# Approximate values from a learned model for real and hypothetical materials

Compound	Symmetry	Case	Functional	Remark	Result
Sc3In on Si(111), with segregated Er	-	-	ML-r²SCAN with HSE06 band edges	this method failed a lab check; 4f levels left out	electron barrier 0.20 eV
ZrNCl monolayer contacted by Cd(10-10)	-	-	ML-r²SCAN+rVV10 with HSE06 band edges	this method failed a lab check	electron barrier 0.16 eV
Sr6CaPb(BO3)6	R-3	-	ML-r²SCANh	-	static dielectric constant 11.6
RbTi6W6N15	P-31m	-	ML-r2SCAN meta-GGA	-	bulk modulus 133 GPa
ordered Mg0.75Zn0.25O	Cm	O-site N (N_O)	ML-r²SCAN with HSE06 band edges	further charges may be stable	transition level above valence band (+1/0) 0.92 eV
Sr2BiNbO6	Fm-3m	vacant O site (Va_O), in the growth regime where the defect forms most readily	ML-r²SCAN with HSE06 band edges	further charges may be stable	formation energy with Fermi level in mid gap 1.12 eV
AlNO glass (atomic ratio Al:N:O = 86:7:7, density 2.374 g/cm³)	-	-	ML-r2SCAN meta-GGA	a learned potential made the glass	static dielectric constant 15.3
Pd2Si on a β-Ga2O3(100) substrate	-	-	ML-r2SCAN meta-GGA	-	interface energy 0.83 J/m²